crystal, space group, system, method, remark, result
Au, Im-3m, dilute Rh solute, ML-r2SCAN, -, heat of solution ΔH_sol from the pure element 0.53 eV
PdMo–amorphous SiO2 interface, -, -, ML-r2SCAN, a learned potential made the glass; this method failed a lab check, effective work function 4.42 eV
"non-crystalline ZnZrSiOxNy (Zn:Zr:Si = 64:27:9, O:N = 50:50)", -, -, ML-r2SCAN, a learned potential made the glass, εs 18.2
amorphous Zn0.6Si0.4O1.4 on 4H-SiC, -, -, ML-r2SCAN with hybrid band edges, a learned potential made the glass; this method failed a lab check, electron barrier from the semiconductor into the insulator 0.00 eV